ML-r2SCAN+rVV10 predicts that a-(SnO₂)₀.₅₇(ZnO)₀.₂₇(MgO)₀.₁₁(WO₃)₀.₀₅ (remark: a learned potential made the glass) has a dens. of 6.2 g/cm³.
ML-DFT-r2SCAN gives TaSi₃ in P4/nmm a bulk modulus of 160 GPa.
ML-RPBE gives the (101) surface of FePd in P4/mmm a DFT-RPBE adsorption energy E_ads of O of -0.2 eV.
ML-r2SCAN with HSE06 band edges gives Mn_Ga in Ga₃O₃(PO₄) in R3m (remark: further charges may be stable) an E(+/0) - E_VBM of 2.2 eV.
ML-DFT-r2SCAN predicts that Ca₃P₄O₁₃ in P1̄ (T = 300 K) has a kL (no isotope scattering) of 1.3 W m-1 K-1.
ML-DD-RSH-CAM predicts that Li on Cd's site in CdSiAsP in Cc (remark: further charges may be stable) has an acceptor ionization energy (0/−) of 0.0 eV.
ML-DFT-HSE06 gives V_S in Ag₂SeS₄ in P1 (remark: further charges may be stable) an acceptor ionization energy (0/−) of 1.3 eV.
ML-DFT-r2SCAN gives the (301) surface plane of MgTe₈ in I4/mmm a γ_surf of 0.1 J m⁻².
ML-DFT-HSE06 gives Li₈BRu₇O₂₃ in C222₁ a predicted energy band gap of 1.5 eV.
ML-r2SCAN+rVV10 predicts that Li₄In₁₁BiSb₂ in Pm3̄m has a plasma energy of 4.9 eV.
ML-DFT-r2SCAN predicts that Ca₂AuAg in P2₁/m has a predicted energy band gap of 0.0 eV.
ML-DFT-r2SCAN predicts that Cs₆Au₅Br in C2/m has a static dielectric constant of 8.
ML-r2SCAN and r2SCAN+rVV10 gives Ga₅As₃S₃ in P3m1 an ε_inf of 8.0.
ML-DFT-r2SCAN gives LuMnAl₂ in Cmcm a bulk modulus of 82 GPa.
ML-DFT-r2SCAN gives a crystalline Ti₃Ta/a-HfSiO₄ gate stack (remark: a learned potential made the glass; this method failed a lab check) an EWF of 4.0 eV.
ML-DFT-r2SCAN gives the (010) surface plane of ordered Si₁.₅Sn₉.₅Mg₉ in Cm a γ_surf of 0.5 J m⁻².
ML-DFT-r2SCAN gives Ag₂Ga₂Se₃O in C2 a shear modulus G of 16 GPa.
ML-r2SCAN+rVV10 predicts that Pm-3m LaB6(111) on R-3m Bi4Te3(10-11), fit 2 (remark: this method failed a lab check) has a W_sep of 0.7 J m⁻².
ML-r2SCAN+rVV10 with HSE06 band edges gives the Fm3̄m Pt (100)/Amm2 KNbO₃ (100) contact (remark: this method failed a lab check) a Schottky barrier to the conduction band of 0.3 eV.
ML-r2SCAN+rVV10 predicts that the (101̄4) surface plane of CsNdO₂ in R3̄m (remark: 4f levels left out) has an ionization potential (IP) of 3.4 eV.
ML-r2SCAN with HSE06 band edges gives CoGa₃ on top of c-BN (001) (remark: this method failed a lab check) a Schottky barrier to the conduction band of 3.2 eV.
ML-DFT-r2SCAN gives LaEuSiPdO₆ in Imma (remark: without LO-TO splitting) a highest phonon wavenumber at q = 0 (without LO–TO splitting) of 872 cm-1.
ML-r2SCAN+rVV10 gives Sr₆Mg₂Zr₆Ag₃Bi₄ in R3̄m a plasma energy of 1.8 eV.
ML-r2SCANh predicts that In₃Ga₃Cu₂Ag₄S₁₂ in Pmm2 has an ε_inf of 6.2.